Estimated by a model fitted to DFT

formula  functional  remark  work of separation [J/m²]
hexagonal TiB2(10-12) grown on cubic GaSb(100)  ML-r2SCAN+rVV10  this method failed a lab check: work of separation  2.69
Cd(0001)/Li3PO4(110) interface  ML-r2SCAN+rVV10  this method failed a lab check: a work of adhesion's change between two substrates  0.36
Fm-3m NbC(100) on Im-3m Ir3Ge7(100)  ML-r2SCAN+rVV10  -  1.57
TaN(10-10) (P-62m) grown on hexagonal Mg(0001)  ML-r2SCAN+rVV10  -  2.86
fcc Ag(100) grown on cubic FeRh(100)  ML-r2SCAN+rVV10  -  3.47
P63/mmc Be(10-11) on R-3m BaGeF6(11-20)  ML-r2SCAN+rVV10  this method failed a lab check: work of separation  0.71
bcc Nb(100) grown on tetragonal Ti5Se4(110)  ML-r2SCAN+rVV10  -  2.37
orthorhombic Co2Si(100) grown on hexagonal LaGa2(0001)  ML-r2SCAN+rVV10  -  3.32
hexagonal WC(10-11) grown on tetragonal K2HgO2(110)  ML-r2SCAN+rVV10  this method failed a lab check: work of separation  2.99
cubic Ir(100) grown on monoclinic Gd3BiO3(100)  ML-r2SCAN+rVV10  this method failed a lab check: work of separation  3.28
bcc Mo(110) grown on NaCl-type ThGe(100)  ML-r2SCAN+rVV10  -  3.22
tetragonal Ba2PbO4(001) grown on tetragonal AgGaSe2(101)  ML-r2SCAN+rVV10  -  0.52
trigonal Ge2Sb2Te5(0001) grown on monoclinic V2O5(001)  ML-r2SCAN+rVV10  -  0.37
P6/mmm LaCu2(10-10) on P42/mnm MgF2(100)  ML-r2SCAN+rVV10  this method failed a lab check: work of separation  0.53
fcc Ag(100) grown on orthorhombic RuP2(001)  ML-r2SCAN+rVV10  this method failed a lab check: work of separation  2.02
Pm-3m NbO(110) on Fm-3m KI(110)  ML-r2SCAN+rVV10  this method failed a lab check: work of separation  0.49
P-6m2 MoC(10-10) on Fd-3m MgAl2O4(110)  ML-r2SCAN+rVV10  this method failed a lab check: work of separation  1.46
monoclinic Ni3Sn4(001) grown on tetragonal MnPd(001)  ML-r2SCAN+rVV10  -  3.53
body-centered tetragonal In(001) grown on bcc W(100)  ML-r2SCAN+rVV10  -  3.59
cubic RuAl(110) grown on pyrochlore Bi2Ir2O7(110)  ML-r2SCAN+rVV10  -  3.24
Cmcm TiSi2(021) on Cmcm HfTe5(010)  ML-r2SCAN+rVV10  -  0.6
ε-GaSe(0001) grown on orthorhombic SrZnO2(001)  ML-r2SCAN+rVV10  -  0.45
hexagonal Mo2GaC(10-10) grown on cubic AlP(110)  ML-r2SCAN+rVV10  this method failed a lab check: work of separation  1.09
fcc Al(111) grown on tetragonal PrOI(001)  ML-r2SCAN+rVV10  this method failed a lab check: work of separation  0.24